1. MnNb$_2$O$_6$ [P4$_2$/mnm], at 300 K: ML-r2SCAN+U median v$_g$ of heat-carrying phonons 3.3 km/s